Compound & Symmetry & Functional & ρ(300 K) [μΩ·cm] \\
\hline
MnW$_{3}$B$_{3}$ & Cmcm & ML-PBEsol & 34.1 \\